Surrogate-model predictions

Task: estimate the ML-r²SCAN+rVV10 result for the Mo2B(101) (CuAl2 structure)–Cr(110) interface (remark: this method has passed no lab check, and failed one on pairs that react).
Answer: ideal work of separation 4.3 J m-2

Task: estimate the ML-r²SCAN+rVV10 result for BaSiN2(010) [Cmce] deposited on LaGaO3(100) [Pnma].
Answer: ideal work of separation 0.68 J m-2

Q: What does ML-r²SCAN+rVV10 give for CoGa(110) [Pm-3m] deposited on SrCl2(111) [Fm-3m] (remark: this method failed a lab check: work of separation)?
A: The ideal work of separation is 0.31 J m-2.

Q: What does ML-r²SCAN+rVV10 give for the TiSi2(010) (C49 structure)–NiAl(110) interface (remark: this method has passed no lab check, and failed one on pairs that react)?
A: The ideal work of separation is 2.89 J m-2.

Task: estimate the ML-r²SCAN+rVV10 result for MgPd(111) [Pm-3m] deposited on PbTi3O7(100) [P21/m] (remark: this method failed a lab check: work of separation).
Answer: ideal work of separation 1.52 J m-2

Q: What does ML-r²SCAN+rVV10 give for Cr5B3(112) [I4/mcm] deposited on HoTl(100) [Pm-3m]?
A: The ideal work of separation is 3.94 J m-2.

Q: What does ML-r²SCAN+rVV10 give for Al(111) [Fm-3m] deposited on Ba3W2O9(01-12) [R-3c] (remark: this method failed a lab check: work of separation)?
A: The ideal work of separation is 0.71 J m-2.

Q: What does ML-r²SCAN+rVV10 give for Zr(10-11) [P63/mmc] deposited on Pt3Si(10-1) [C2/m]?
A: The ideal work of separation is 4.66 J m-2.

Q: What does ML-r²SCAN+rVV10 give for MoP2(021) [Cmc21] deposited on Ag(110) [Fm-3m]?
A: The ideal work of separation is 1.79 J m-2.

Task: estimate the ML-r²SCAN+rVV10 result for Ni(111) [Fm-3m] deposited on BaHfN2(001) [P4/nmm] (remark: this method failed a lab check: work of separation).
Answer: ideal work of separation 1.08 J m-2

Task: estimate the ML-r²SCAN+rVV10 result for Ru5Si3(110) [Pbam] deposited on Bi(0001) [R-3m].
Answer: ideal work of separation 1.7 J m-2

Q: What does ML-r²SCAN+rVV10 give for Ta(110) [Im-3m] deposited on Te2O5(10-1) [P21] (remark: this method failed a lab check: work of separation)?
A: The ideal work of separation is 5.32 J m-2.